- K(110)/CoO-ended PtCoO<sub>2</sub>(01−11): ML-r2SCAN+rVV10 (remark: this method failed a lab check) ideal work of separation 1.70 J/m²
- Cd(0001) on NiGe(210) (MnP structure): ML-r2SCAN+rVV10 (remark: this method failed a lab check) ideal work of separation 1.46 J/m²
- Ta(110)/HfSi(210): ML-r2SCAN+rVV10 (remark: this method failed a lab check) ideal work of separation 3.92 J/m²
- Pb(111)/anatase-structured TiO<sub>2</sub>(001): ML-r2SCAN+rVV10 (remark: this method failed a lab check) ideal work of separation 0.51 J/m²
- NiAl(110)/Si<sub>2</sub>N<sub>2</sub>O(110): ML-r2SCAN+rVV10 (remark: this method failed a lab check) ideal work of separation 1.73 J/m²
- Ta(110)/VB(111): ML-r2SCAN+rVV10 (remark: this method failed a lab check) ideal work of separation 5.34 J/m²
- Cr(110)/W-ended W<sub>2</sub>B(001): ML-r2SCAN+rVV10 (remark: this method failed a lab check) ideal work of separation 5.22 J/m²
- Pb(001)/Ti-ended Ti<sub>5</sub>Si<sub>3</sub>(0001): ML-r2SCAN+rVV10 (remark: this method failed a lab check) ideal work of separation 1.85 J/m²